Machine-learning estimates for known or invented materials:

Within ML-r2SCAN, a largely disordered IrMg electrode on a-HfO2, with 2 interfacial O atoms per nm² (remark: a learned potential made the glass) is found to have an unrelaxed work of separation of 4.07 J/m².
Within ML-r²SCAN+rVV10, RbAcS2(01-12) (R-3m, #166) is found to have a surface energy of 0.56 J/m².
Al19.4Si12.2Ta4.3O64.2 glass was studied in ML-r2SCAN (remark: a learned potential made the glass), where its estimated band gap Eg including band-tail states equals 4.00 eV.
The (010) face of Na3SbS4 (sodium tetrathioantimonate) (Cmc21, #36) was studied in ML-r²SCAN+rVV10, where its surface energy equals 0.36 J/m².
Within ML-r²SCAN+rVV10 with HSE06 band edges, monolayer GaS on Ru(10-11) (remark: this method failed a lab check) is found to have an electron Schottky barrier of 0.87 eV.
Within ML-r²SCAN+rVV10, MgTcO4F (C2/c, #15) (T = 300 K) is found to have a κ_lat without phonon-isotope scattering of 2.36 W m-1 K-1.
a WB2 contact to ZnO(000-1) was studied in ML-r2SCAN, where its specific interfacial energy equals 0.46 J/m².
Within ML-DD-r²SCANH with spin-orbit coupling, ZrRu7O16 (Immm, #71) is found to have an estimated band gap of 0.92 eV.
Ba2MgGa2Se6 (C2/m, #12) was studied in ML-r²SCAN+rVV10, where its estimated band gap equals 1.72 eV.
non-crystalline tantalum-phosphorus (74 at.% Ta and 26 at.% P) was studied in ML-r2SCAN (remark: a learned potential made the glass), where its mass density (ρ) equals 14.16 g/cc.
Within ML-HSE06 + spin-orbit coupling, the GaP0.3125As0.6875–Al0.0625Ga0.9375As0.5625P0.4375 heterointerface, (001) orientation, at the in-plane lattice constant of In0.5625Ga0.4375P (remark: this method failed a lab check) is found to have a barrier height for holes going from GaAs0.6875P0.3125 to Al0.0625Ga0.9375As0.5625P0.4375 of 0.07 eV.
The point defect Zr_Tm in Tm3B5O12 (Pmna, #53) was studied in ML-HSE06 (remark: further charges may be stable; 4f levels left out), where its (0/-1) CTL above the VBM equals 6.88 eV.